Surrogate-model predictions

{"compound": "orthorhombic CaAg(001)/orthorhombic TaNi3(100) stack", "method": "ML-r²SCAN+rVV10", "separation work [J m⁻²]": 2.5}
{"compound": "P-3m1 SnSe2(0001) on I4/mmm Sr2TiO4(001)", "method": "ML-r²SCAN+rVV10", "separation work [J m⁻²]": 0.41}
{"compound": "fluorite-type HgF2(100)/tetragonal ZnSnP2(100) stack", "method": "ML-r²SCAN+rVV10", "separation work [J m⁻²]": 2.48}
{"compound": "Pm-3m PdCu3(111) on P21/m HfSe3(001)", "method": "ML-r²SCAN+rVV10", "remark": "this method failed a lab check: work of separation", "separation work [J m⁻²]": 1.31}
{"compound": "cubic TiN(100)/AlB2-type ThNi2(10-11) stack", "method": "ML-r²SCAN+rVV10", "separation work [J m⁻²]": 1.93}
{"compound": "ZrSiO4(101) (zircon type) covered by Au(111)", "method": "ML-r²SCAN+rVV10", "remark": "this method failed a lab check: a work of adhesion's change between two substrates", "ideal work of separation (W_sep) [J m⁻²]": 0.9}
{"compound": "cubic LaSb(100)/face-centered cubic Ag(111) stack", "method": "ML-r²SCAN+rVV10", "separation work [J m⁻²]": 1.26}
{"compound": "orthorhombic SrZnO2(100)/cubic GaN(111)B stack", "method": "ML-r²SCAN+rVV10", "separation work [J m⁻²]": 1.94}
{"compound": "marcasite-type CuSe2(001)/TiO2(110) (P42/mnm) stack", "method": "ML-r²SCAN+rVV10", "remark": "this method failed a lab check: work of separation", "separation work [J m⁻²]": 0.73}
{"compound": "cubic LuMg(100)/bcc Li(110) stack", "method": "ML-r²SCAN+rVV10", "separation work [J m⁻²]": 1.43}
{"compound": "β′-TaRu(110)/orthorhombic Sr2Sn(101) stack", "method": "ML-r²SCAN+rVV10", "remark": "this method failed a lab check: work of separation", "separation work [J m⁻²]": 2.27}
{"compound": "P21212 Pd7Se4(110) on P6/mmm TiB2(0001)", "method": "ML-r²SCAN+rVV10", "separation work [J m⁻²]": 4.69}
{"compound": "F-43m BeSe(111)A on Fm-3m Rb2Te(111)", "method": "ML-r²SCAN+rVV10", "separation work [J m⁻²]": 0.42}
{"compound": "ZrSi(210) (FeB type) covered by Cd(0001)", "method": "ML-r²SCAN+rVV10", "remark": "this method has passed no lab check, and failed one on pairs that react", "ideal work of separation (W_sep) [J m⁻²]": 1.54}
{"compound": "P-3m1 SrMg2Sb2(10-11) on Pmmn CrSBr(001)", "method": "ML-r²SCAN+rVV10", "separation work [J m⁻²]": 0.24}
{"compound": "MgWO4(010) (wolframite type) covered by Nb(110)", "method": "ML-r²SCAN+rVV10", "remark": "this method failed a lab check: a work of adhesion's change between two substrates", "ideal work of separation (W_sep) [J m⁻²]": 1.67}